At the ML-DFT-HSE06 level, Li2SrTiS4 (lithium strontium titanium sulfide) (I-42m, #121) shows a predicted band-gap energy of 2.97 eV. According to ML-DFT-HSE06, HfWTe4 (C2/m) has a predicted band-gap energy of 0.00 eV. At the ML-DFT-HSE06 level, InMoS2 (indium molybdenum sulfide) (P-4n2, #118) shows a predicted band-gap energy of 0.00 eV. At the ML-DFT-HSE06 level, SiAs (C2/c, #15) shows a predicted band-gap energy of 1.62 eV. According to ML-DD-RSH-CAM with spin-orbit coupling, Ba2OS (Pnma, #62) has a predicted band-gap energy of 4.20 eV. At the ML-DFT-HSE06 level, AgLa2SbS5 (Pnma, #62) shows a predicted band-gap energy of 1.75 eV. According to ML-DFT-HSE06, Cd3Al2Mg3LuK3O12 (Pc, #7) has a predicted band-gap energy of 3.45 eV. At the ML-DFT-HSE06 level, PaRb2Si3O9 (P63/m, #176) shows a predicted band-gap energy of 2.51 eV. According to ML-DFT-HSE06, Nb2Sr2NO9 (C2/c, #15) has a predicted band-gap energy of 3.28 eV. At the ML-DFT-HSE06 level, V4CrRhO10 (vanadium chromium rhodium oxide) (C2/c, #15) shows a predicted band-gap energy of 1.77 eV. At the ML-DFT-HSE06 level, CrSi11GeO27 (P-1, #2) shows a predicted band-gap energy of 3.78 eV. At the ML-DFT-HSE06 level, BiInO2 (bismuth indium oxide) (P63/mmc, #194) shows a predicted band-gap energy of 0.00 eV.